Predictions of a model fitted to DFT for known or invented materials (not calculations):

| formula | space group | system | theory | remark | result |
|---|---|---|---|---|---|
| C8H18Cl2O12Te2V2 | P-1 | - | ML-r²SCAN+U+rVV10 | - | E-modulus 24.4 GPa |
| YTaAs | C2/m | - | ML-r2SCAN | - | interband contribution to ε2 at 1.25 eV 18.7 |
| NaCrSnO4 | Pmc21 | Sn_{Na} center | ML-r²SCAN with HSE06 band edges | further charges may be stable | (0/-) level's depth below the conduction band minimum 0.34 eV |
| SeCoPt2 | I4/mmm | - | ML-r2SCAN | - | interband contribution to ε2 at 5 eV 6.71 |